Estimates, from a fitted model

# ML-estimated characteristic Debye temperature [K]; ML-estimated thermal conductivity κ [W/(cm K)]; ML-estimated formation enthalpy [eV/atom]
LaHCd = 248, 0.181, -0.51
Pb0.9Ir0.1O1.968 (#136) = 280, 0.057, -0.93
Fe0.464Pt0.116V0.36Se2 = 232, 0.0219, -0.50
Br3Cl6Si3V = 154, 0.0124, -1.20
Co2In4Ti5 = 340, 0.0468, -0.33
Rh2Ti = 362, 0.165, -0.62
La2PdSn3 (#191) = 236, 0.075, -0.90
CoRuV0.94Cr0.06B = 512, 0.136, -0.41
BeMoO4 = 396, 0.0480, -2.32
Cr0.48Fe0.52O3Y = 538, 0.0417, -3.00